Estimates, from a fitted model

compound | ML-estimated thermal conductivity κ [W m⁻¹ K⁻¹]
In0.98Ga0.02Cu0.68Ag0.3Te2 (#122): 1.72
Pt0.86Pb0.14: 17.0
Sr4Ti3O9.5Sb0.5: 2.08
ZrI4 (zirconium tetraiodide): 0.75
Hg0.9Ca0.1Te: 0.58
Cd0.9991V0.0009Se: 7.0
CdAlCrS4: 1.69
NbOsP: 10.4
MgH0.81F1.19: 10.3
CrSnTe3: 1.20
CsI0.9Br0.1: 0.80
CsInBr4: 0.482
CsSe: 0.69
BaNa2V2CoTe8: 0.500
PAsS: 4.21
Y2P: 10.7
SbSnInSe: 1.95
Cs1.8Rb0.2NaTbCl6: 0.68
K2NaYI6 (#14): 0.54
Cs2PdNCl5 (#62): 0.58
Nd6Au2Cl2O11: 2.17
Ba2.1Pr0.001F0.9: 6.3
CaIrSb: 9.5
ordered GeTe0.8S0.2: 1.03
KAg5Te3: 0.210
NaPb2Cl5: 0.52
TiCoAs: 10.1
Ca3GaSb3: 1.48
CeNiAs: 2.94
Y0.99LiEr0.01F4: 5.6
NbSe4Tl3: 0.347
SrGa3H3Cl8: 0.83